| crystal | symmetry | method | remark | result |
|---|---|---|---|---|
| Rb10Fe4O9 | P1 | ML-r2SCAN+U, with HSE06's ε∞ | - | static dielectric constant 10.3 |
| Os₃Hf/a-ZrO₂ | - | ML-r²SCAN | a learned potential made the glass | work of separation W_sep without relaxation 3.52 J m⁻² |
| Ge/SiGe (Ge fraction 0.625) on GaAs(001) | - | ML-HSE06 + spin-orbit coupling | this method failed a lab check | conduction band offset ΔE_c (positive if lower in Ge) -0.14 eV |
| Nb₅ZnSn₃ | P6₃/mcm, hexagonal | ML-r²SCAN | - | room-temperature resistivity 64 μΩ·cm |